Calculated results with some random noise added

Calculations on the Ti_Si–O_i pair in 4H-SiC [P63mc, No. 186] with approximate HSE yield a binding energy E_b (energy cost of separating the pair) for Ti_Si[0] + O_i[−2] → (Ti_Si–O_i)[−2] of 1.03 eV.

Calculations on the S_O–Si_Ga pair in β-Ga2O3 with approximate HSE yield a binding energy E_b (energy cost of separating the pair) for S_O[+2] + Si_Ga[+1] → (S_O–Si_Ga)[+3] of -1.44 eV.

Calculations on Co_i migration in hexagonal WS2 [P63/mmc, No. 194] (bulk 2H, q = 0, unpaired electrons: 1) with approximate r²SCAN yield an energy barrier for migration within the (0 0 1) plane of 0.84 eV.

With approximate HSE, we obtain for the Sr_Hf–V_O pair in baddeleyite-type HfO2 a charge-state transition level (0/−1) referenced to the VBM of 3.95 eV.

With approximate HSE, we obtain for the P_Si–P_Si pair in alpha-quartz SiO2 [P3221, No. 154] a binding energy E_b (energy cost of separating the pair) for P_Si[+1] + P_Si[+1] → (P_Si–P_Si)[+2] of -1.52 eV.

Calculations on the Al_Ge–Al_Ge pair in alpha-quartz GeO2 [P3121, No. 152] with approximate HSE (remark: the host may rearrange around Al_Ge–Al_Ge(0)) yield a binding energy E_b (energy cost of separating the pair) for neutral pair from neutral constituents of 0.12 eV.

Calculations on Zn migration by the interstitial mechanism in Y3Al5O12 [Ia-3d] (garnet, charge +2) with approximate r²SCAN yield a migration barrier in all three dimensions of 0.23 eV.

Calculations on the Sc_Mg–V_O pair in B1 MgO with approximate HSE yield a charge-state transition level (+3/+2) under the CBM of 4.87 eV.

Calculations on the N_O–V_O pair in rutile SnO2 with approximate HSE (remark: N_O–v_O(+6) may not be converged; the host may rearrange around N_O–v_O(+6)) yield a charge-state transition level (+6/+2) referenced to the VBM of 0.22 eV.

Calculations on Ga on Al's site next to a vacancy of Al in wurtzite AlN [P63mc] with approximate HSE (remark: Ga_Al–v_Al can rearrange into a lower defect) yield a charge-state transition level (0/−1) referenced to the VBM of 1.97 eV.

Calculations on the Be_Ga–Sc_Ga pair in wurtzite GaN with approximate HSE yield a charge-state transition level (0/−1) referenced to the VBM of 0.73 eV.

Calculations on the C_O–F_O pair in α-Al2O3 [R-3c, No. 167] with approximate HSE (remark: C_O–F_O(+4) may not be converged) yield a binding energy E_b (energy cost of separating the pair) for C_O[+3] + F_O[+1] → (C_O–F_O)[+4] of -0.85 eV.